{"compound": "Hg6 Pt15 Sc1 Ti2", "space_group": "P1", "method": "ML-r2SCAN", "shear modulus [GPa]": 48.3}
{"compound": "crystalline RuC/ZrO2 gate stack, interfacial oxygen 2 nm⁻²", "method": "ML-r2SCAN", "remark": "a learned potential made the glass", "unrelaxed work of separation [J/m²]": 2.79}